Machine-learning estimates, not calculations

1. tetragonal Ta5Ge3 (110) on an anti-ThCr2Si2-type Gd2BiO2 (001) substrate: ML-r2SCAN+rVV10 work of separation W_sep 2.94 J/m^2
2. tetragonal dimolybdenum boride (101) on a cubic LaMg (100) substrate: ML-r2SCAN+rVV10 work of separation W_sep 2.89 J/m^2